Neither calculated nor measured, every value below is a machine-learned model's estimate of what the named method would find. Some random noise has been added.

As for an extra Fe atom between lattice sites at the Si(111) face beneath a layer of Ni3Ge (remark: an idealized interface), the dopant segregation energy (positive if the dopant prefers the semiconductor interior to every interface site) with estimated r2SCAN comes out at -1.9 eV.
Modelling TiN(001) bonded to ζ-Fe2N-type V2C(110) with S at a coverage of 0.29 ML in between (remark: not checked against measurements) with estimated r2SCAN, one finds that the work of separation after relaxation is 0.5 J/m².
Estimated HSE06 | the Na interstitial as a nearest neighbour of Y at a site normally held by Zn in zinc-blende ZnTe | association energy (energy released on pairing, with all species neutral) | 0.3 eV
Within estimated HSE06, the binding energy (cost of moving the two defects far apart, all species neutral) for the Si_Be substitutional defect next to one C atom in place of a host O atom in BeO (P63mc) comes to 5.9 eV.
